Surrogate-model predictions for real and hypothetical materials:

SrPaTlCrAs₃O₁₃ (space group R3m, rhombohedral)
functional: ML-r²SCAN+U
CBM effective mass: 14.2 mₑ

RbF₅ (space group P6₃/mmc, hexagonal)
functional: ML-r2SCAN
CBM effective mass: 3.3 mₑ

Na₂Hg₃O₄ (space group C2/m, monoclinic)
functional: ML-r2SCAN
CBM effective mass: 0.60 mₑ

Sr₇Bi(BO₃)₆ (space group R3̄, rhombohedral)
functional: ML-r2SCAN
CBM effective mass: 3.1 mₑ